Estimates, from a fitted model

Columns: ML-estimated melting temperature [kelvin]; ML-estimated Debye temperature θ_D [K]; ML-estimated formation enthalpy per atom [eV atom⁻¹]
Cs₃GdBr₆ (Fm-3m) | 1020 118 -2.14
Zn<sub>0.92</sub>Y<sub>0.08</sub>O | 1912 418 -1.96
AlCo<sub>3</sub> | 1536 418 -0.25
PrEu | 1092 128 -0.05
Y<sub>4</sub>Bi<sub>3</sub> | 2018 204 -0.94
PtI | 958 128 -0.12
SbI<sub>5</sub> | 424 98.6 -0.17
K2CsFeF6 | 1024 277 -2.92
Sr2LaSbO6 | 2318 417 -2.96
Tb<sub>3</sub>NbO<sub>7</sub> | 2319 437 -3.63
AuIBr3Cl | 382 104 -0.23
Ho<sub>5</sub>Sb<sub>3</sub> (P6<sub>3</sub>/mcm) | 2296 225 -1.09
Pt<sub>7</sub>Mo<sub>6</sub> | 2122 397 -0.31
K<sub>0.52</sub>Cs<sub>0.48</sub>Cl | 928 177 -2.28
Zn3Fe2Si3GeO14 | 1480 546 -2.33
Hf<sub>3</sub>Te | 2135 194 -0.53
Cu<sub>2</sub>SiSn<sub>3</sub> | 677 260 -0.02
CaAlGeN3 | 1807 634 -1.09
Ti<sub>85</sub>Sb<sub>15</sub> | 1721 318 -0.30
Rb<sub>3</sub>PrAs<sub>12</sub>S<sub>15</sub>Cl<sub>12</sub> | 559 171 -0.76
SrRb<sub>6</sub>O<sub>4</sub> (Pnna) | 1003 195 -1.51
EuLa2O4 | 2165 335 -3.59
SiBi2I6Cl4 | 520 117 -0.66
ZnNi<sub>3</sub> | 1381 406 -0.17